Estimated by a model fitted to DFT

- monoclinic HfO2 in P21/c, Ta_Hf-Cu_i complex: surrogate HSE06 binding energy (positive if they attract) (Fermi level at the conduction band's bottom) 0.28 eV
- β-Ga2O3 in C2/m, nearest-neighbour pair of the Mo-on-Ga substitution and one Se atom in place of a host O atom: estimated HSE06 binding energy, neutral complex from neutral partners 0.16 eV